Values estimated by a neural network (not first-principles results).

ML-r²SCAN predicts that CuSn2Sb3 (No. 9) has a total magnetic moment per atom of 0.000 μ_B/atom.
ML-HSE gives Sr2ZrNbO6 (No. 225) a total magnetic moment per atom of 0.000 μ_B/atom.
ML-r²SCAN predicts that PdSi2O6 (No. 139) has a total magnetic moment per atom of 0.000 μ_B/atom.
ML-r²SCAN predicts that CaAs2O6 (No. 136) has a total magnetic moment per atom of 0.000 μ_B/atom.
ML-r²SCAN predicts that Ba4V3O9 (P1) has a total magnetic moment per atom of 0.001 μ_B/atom.
ML-r²SCAN+rVV10 predicts that Y3As4 (No. 148) has a total magnetic moment per atom of 0.000 μ_B/atom.
ML-r²SCAN+rVV10 predicts that CaSr2SnC (P4/mmm) has a total magnetic moment per atom of 0.001 μ_B/atom.
ML-r²SCAN+rVV10 predicts that Bi7MoW15O54 (No. 63) has a total magnetic moment per atom of 0.035 μ_B/atom.
ML-HSE gives ZnGa2As3N (No. 149) a total magnetic moment per atom of 0.000 μ_B/atom.
ML-r²SCAN+rVV10 gives NaHgPSe4 (I-4) a total magnetic moment per atom of 0.000 μ_B/atom.
ML-r²SCAN gives Sc4Al3Zn3PtAu (No. 69) a total magnetic moment per atom of 0.002 μ_B/atom.
ML-r²SCAN gives Co3B2 (No. 12) a total magnetic moment per atom of 0.559 μ_B/atom.